ML estimates for real and hypothetical materials.

ML-r²SCAN+rVV10 run on glassy In0.8W0.13Ge0.07O1.73 (remark: a learned potential made the glass) finished: Young's modulus of elasticity = 95 GPa
ML-r²SCAN run on glassy Cu14Si50Ti36 (remark: a learned potential made the glass; the modulus is about 15% above a fully relaxed glass's) finished: Young's modulus of elasticity = 142 GPa
ML-r²SCAN+rVV10 run on glassy Sn0.64Ga0.23Zn0.13O1.755 (remark: a learned potential made the glass) finished: Young's modulus of elasticity = 126 GPa
ML-r²SCAN+rVV10 run on glassy In0.74Ga0.21Si0.05O1.525 (remark: a learned potential made the glass) finished: Young's modulus of elasticity = 107 GPa
ML-r²SCAN+rVV10 run on amorphous 69HfO2–11.1Nb2O5–14TiO2–5.8Ta2O5 (mol%) (remark: a learned potential made the glass) finished: Young's modulus of elasticity = 126 GPa
ML-r²SCAN+rVV10 run on glassy Zr0.89Al0.06Ta0.05O1.995 (remark: a learned potential made the glass) finished: Young's modulus of elasticity = 139 GPa
ML-r²SCAN+rVV10 run on glassy Ta0.51Si0.38Na0.11O2.09 (remark: a learned potential made the glass) finished: Young's modulus of elasticity = 72 GPa
ML-r²SCAN+rVV10 run on glassy Zr0.65Ta0.31Na0.04O2.095 (remark: a learned potential made the glass) finished: Young's modulus of elasticity = 121 GPa
ML-r²SCAN run on glassy C13P42Ti25Zr20 (remark: a learned potential made the glass; the modulus is about 15% above a fully relaxed glass's) finished: Young's modulus of elasticity = 143 GPa
ML-r²SCAN+rVV10 run on glassy As62Si23Sn15 (remark: a learned potential made the glass) finished: Young's modulus of elasticity = 47 GPa
ML-r²SCAN run on amorphous Co56B23Hf21 (remark: a learned potential made the glass; the modulus is about 15% above a fully relaxed glass's) finished: Young's modulus of elasticity = 174 GPa
ML-r²SCAN+rVV10 run on glassy AlLuSiOxNy (Al:Lu:Si = 56:33:11, O:N = 91:9) (remark: a learned potential made the glass) finished: Young's modulus of elasticity = 130 GPa
ML-r²SCAN+rVV10 run on amorphous Zr87Mg13 oxynitride with 34% N (remark: a learned potential made the glass) finished: Young's modulus of elasticity = 146 GPa
ML-r²SCAN run on melt-quenched amorphous B11Co18Fe56W15 (remark: a learned potential made the glass; the modulus is about 15% above a fully relaxed glass's) finished: Young's modulus of elasticity = 171 GPa
ML-r²SCAN+rVV10 run on glassy TiBSiOxNy (Ti:B:Si = 46:42:12, O:N = 44:56) (remark: a learned potential made the glass) finished: Young's modulus of elasticity = 130 GPa
ML-r²SCAN+rVV10 run on glassy SiAlOxNy (Si:Al = 88:12, O:N = 54:46) (remark: a learned potential made the glass) finished: Young's modulus of elasticity = 159 GPa
ML-r²SCAN+rVV10 run on glassy B0.6Ti0.25Mg0.15O1.55 (remark: a learned potential made the glass) finished: Young's modulus of elasticity = 68 GPa
ML-r²SCAN+rVV10 run on glassy Nb0.51Hf0.26Pb0.15Si0.08O2.105 (remark: a learned potential made the glass) finished: Young's modulus of elasticity = 72 GPa
ML-r²SCAN+rVV10 run on glassy Bi6Ge36Si30Te28 (remark: a learned potential made the glass) finished: Young's modulus of elasticity = 48 GPa
ML-r²SCAN+rVV10 run on glassy Zn0.57In0.36Sn0.07O1.25 (remark: a learned potential made the glass) finished: Young's modulus of elasticity = 103 GPa
ML-r²SCAN run on melt-quenched amorphous P27Ta43Zn30 (remark: a learned potential made the glass; the modulus is about 15% above a fully relaxed glass's) finished: Young's modulus of elasticity = 148 GPa
ML-r²SCAN+rVV10 run on glassy SiCaOxNy (Si:Ca = 91:9, O:N = 82:18) (remark: a learned potential made the glass) finished: Young's modulus of elasticity = 91 GPa
ML-r²SCAN+rVV10 run on amorphous In34Zn28Ga23Hf15 oxide (remark: a learned potential made the glass) finished: Young's modulus of elasticity = 109 GPa
ML-r²SCAN+rVV10 run on glassy Ge0.59Sn0.41O2 (remark: a learned potential made the glass) finished: Young's modulus of elasticity = 76 GPa